Calculated results with some random noise added

With approximate HSE06 hybrid DFT, we obtain for the B_Mg–Na_Mg pair in MgO a (0/-) defect level above the top of the valence band of 5.8 eV. Calculations on N on O's site next to a vacancy of O in wurtzite ZnO (space group P63mc) with approximate HSE06 hybrid DFT yield a (2+/+) defect level above the top of the valence band of 0.37 eV. Calculations on F on O's site next to a vacancy of Ge in alpha-quartz GeO2 (space group P3121) with approximate HSE06 hybrid DFT (remark: F_O–v_Ge can rearrange into a lower defect) yield a (0/-) defect level above the top of the valence band of 3.44 eV. With approximate HSE06 hybrid DFT, we obtain for N on Si's site next to interstitial Ni in diamond cubic Si (space group Fd-3m) (remark: the host may rearrange around N_Si–Ni_i(0); the host may rearrange around N_Si–Ni_i(-1)) a (0/-) defect level above the top of the valence band of 0.48 eV. With approximate HSE06 hybrid DFT, we obtain for the C_O–Nb_Hf pair in baddeleyite-type HfO2 a (3+/2+) defect level above the top of the valence band of 2.65 eV. With approximate HSE06 hybrid DFT, we obtain for the N_P–V_P pair in GaP (remark: N_P–v_P can rearrange into a lower defect) a (3+/+) defect level above the top of the valence band of 0.13 eV. Calculations on Be incorporated on the Si sublattice next to vanadium incorporated on the Si sublattice in 4H-SiC with approximate HSE06 hybrid DFT (remark: at or just beyond a band edge in HSE06) yield a (2-/3-) defect level above the top of the valence band of 2.78 eV. Calculations on the N_O–Zn_Ga pair in monoclinic Ga2O3 with approximate HSE06 hybrid DFT (remark: N_O–Zn_Ga(+1) is lower with its parts further apart; N_O–Zn_Ga(+1) has rearranged away from the named sites; the host may rearrange around N_O–Zn_Ga(+1)) yield a (+/0) defect level above the top of the valence band of 1.97 eV.